These calculated values have been blurred a little, so none is exact.

Within the approximate DFT (r2SCAN) approximation, the segregation energy (from the interior of InAs) for H as an interstitial at the interface of InAs on GaSb(001) (1.33×10¹⁴ per cm²) takes the value -0.01 eV.
Here the segregation energy (from the interior of Si) for Te in place of Ge or Si at the interface of Si on Si0.75Ge0.25(001) (0.83×10¹⁴ per cm²) (remark: the alloy is an ordered stand-in) is given by approximate DFT (r2SCAN) as about 0.02 eV.
Approximate DFT (r2SCAN) predicts the segregation energy (from the interior of Si) for Cl_i at the Ge/Si(001) heterointerface (1.69×10¹⁴/cm²) (remark: another sort of site lies lower) to be -0.09 eV.
With the approximate hybrid DFT (HSE06) functional, the segregation energy (from the interior of GaN) for the P-on-N substitutional defect at the interface of AlN on (0001)-oriented GaN (2.85×10¹⁴/cm²) works out to about -0.03 eV.
What does approximate hybrid DFT (HSE06) give for the segregation energy (from the interior of In0.5Al0.5As) of the O-on-As substitutional defect at the interface of In$_{0.5}$Al$_{0.5}$As on (001)-oriented In$_{0.5}$Ga$_{0.5}$As (1.44×10¹⁴/cm²)? about -0.02 eV.
At the approximate hybrid DFT (HSE06) level, the segregation energy (from the interior of Al0.25Ga0.75N) for Cd replacing Al or Ga at the interface of Al$_{0.25}$Ga$_{0.75}$N grown on GaN(0001) (2.85×10¹⁴/cm²) is 0.0 eV.
The approximate DFT (r2SCAN) value of the segregation energy (from the interior of Si) for O as an interstitial at the interface of Si0.5Ge0.5 on Si(111) (1.95×10¹⁴ per cm²) (remark: the alloy is an ordered stand-in) is about -0.27 eV.
With exchange and correlation described by approximate DFT (r2SCAN), the segregation energy (from the interior of Si) for N in place of Ge or Si at the interface of Si0.5Ge0.5 on Si(110) (1.19×10¹⁴ per cm²) (remark: another sort of site lies lower; the alloy is an ordered stand-in) is about -0.11 eV.
Estimated segregation energy (from the interior of In0.5Ga0.5As) for Te replacing As or P at the interface of In$_{0.5}$Ga$_{0.5}$As grown on InP(001) (1.43×10¹⁴/cm²) (approximate hybrid DFT (HSE06)): 0.1 eV.
Note that the approximate hybrid DFT (HSE06) segregation energy (from the interior of GaAs) for the C-on-As substitutional defect at the interface of Al$_{0.5}$Ga$_{0.5}$As on (001)-oriented GaAs (1.56×10¹⁴/cm²) is about -0.21 eV.
Approximate hybrid DFT (HSE06) predicts the segregation energy (from the interior of Si0.75Ge0.25) for Zn in place of Ge or Si at the interface of Si0.75Ge0.25 on Si(110) (1.19×10¹⁴ per cm²) (remark: the alloy is an ordered stand-in) to be about 0.02 eV.
As for Ge replacing Al or Ga at the interface of Al$_{0.25}$Ga$_{0.75}$As grown on GaAs(001) (0.78×10¹⁴/cm²), the segregation energy (from the interior of GaAs) with approximate DFT (r2SCAN) comes out at -0.02 eV.
